To the reader: each result here is what a machine-learned model estimates the named functional would give, not a calculation or measurement. Some random noise has been added.

For the dopant segregation energy (positive if the dopant prefers the semiconductor interior to every interface site) for substitutional boron on the Si site located at the Si(001)/WSi2 (MoSi2 type) boundary (remark: an idealized interface), the ML-predicted r2SCAN meta-GGA value is -0.1 eV.
With exchange and correlation described by ML-predicted r2SCAN meta-GGA, the best-site segregation energy (interface minus semiconductor interior) for an interface between Sr and Si(110) containing a single antimony atom replacing Si (remark: an idealized interface) is about -1.1 eV.
Note that the ML-predicted r2SCAN meta-GGA best-site segregation energy (interface minus semiconductor interior) for the ruthenium interstitial at the boundary between Si(001) and a film of Lu5Si3 (remark: an idealized interface) is -2.7 eV.
This section concerns zinc at a site normally held by Si sitting between the PdSi film and the Si(110) surface (remark: an idealized interface), whose interface segregation energy in ML-predicted r2SCAN meta-GGA is -2.36 eV.
According to ML-predicted r2SCAN meta-GGA, the interfacial segregation energy for the TaC (rock salt)/Ge(001) heterointerface hosting phosphorus on a host lattice site (remark: an idealized interface) equals -1.3 eV.
In the ML-predicted r2SCAN meta-GGA description of a single lithium interstitial where ErSi (CrB type) meets Si(110) (remark: an idealized interface), the solute segregation energy (energy with the dopant at its preferred interface site less that with it in the semiconductor) is about -0.1 eV.
In the case of boron on a host lattice site at the buried interface of RhBi-covered Si(001) (remark: an idealized interface), the segregation energy (energy change on moving the dopant from inside the semiconductor to its most stable interface site) from ML-predicted r2SCAN meta-GGA is about -0.5 eV.
The ML-predicted r2SCAN meta-GGA number for the segregation energy (energy change on moving the dopant from inside the semiconductor to its most stable interface site) of a substitutional nitrogen atom at the junction of Be and Ge(111) (remark: an idealized interface) is about -2.0 eV.
The bulk-to-interface transfer energy (dopant energy at the best interface site minus that in the semiconductor) for substitutional tellurium on the Si site at the interface that Si(111) forms with W5Si3 (remark: an idealized interface), according to ML-predicted r2SCAN meta-GGA, is about -1.1 eV.
Note on the WSi2 (MoSi2 type)/SiGe(001) heterointerface hosting a single nickel interstitial (remark: an idealized interface): segregation energy per atom (most stable interface position minus a position inside the semiconductor) with ML-predicted r2SCAN meta-GGA is about -1.6 eV.
The ML-predicted r2SCAN meta-GGA value of the best-site segregation energy for the YRh2/SiGe(001) heterointerface hosting the fluorine interstitial (remark: an idealized interface) is -2.8 eV.
